ML-DFT (r2SCAN) predicts that the (101) surface of Ce2Rh4Ti2B (P4/mmm) has a work function of 3.1 eV.
ML-r²SCAN+rVV10 predicts that the cubic Fe(110)/cubic InP(110) interface (remark: this method failed a lab check) has a work of separation of 2.6 J/m².
ML-DFT (r2SCAN) gives amorphous B41Si30Al29 oxynitride with 32% N (remark: a learned potential made the glass) a static dielectric constant of 5.9.
ML-revTPSS gives K4In9Ga3Pb4W4 (Cmcm) a formation energy of 0.0 eV/atom.
ML-r²SCAN with HSE06 band edges predicts that HfOs on AlGaN2(10-10) (remark: this method failed a lab check) has an electron barrier of 1.4 eV.
ML-DFT (r2SCAN) predicts that Ba₃Rh₄Al₄(114) surface (Immm) has a surface energy of 0.8 J/m2.
ML-r²SCAN+rVV10 gives Ba₂ScGaS₅ (Cmc2₁) (remark: without LO-TO splitting) a highest zone-center phonon frequency of 398 cm-1.
ML-r²SCAN+rVV10 predicts that the monoclinic TaSb₂(201̄)/orthorhombic Pd₇Se₄(100) interface (remark: this method failed a lab check) has a work of separation of 2.0 J/m².
ML-r²SCAN+rVV10 gives a-La₀.₈₇Lu₀.₁₃OxNy (N/(N+O) = 0.5) (remark: a learned potential made the glass) a formation energy of -2.5 eV/atom.
ML-r²SCAN+rVV10 predicts that In₄AsPd₃ (I4/mmm) has a shear modulus of 27 GPa.
ML-DFT (r2SCAN) predicts that Ti₅Ge₂As₈(022̄1) surface (R3̄m) has a surface energy of 0.8 J/m2.
ML-r²SCAN with HSE06 band edges gives TaB on In2AsP(110) (remark: this method failed a lab check) an electron barrier of -0.1 eV.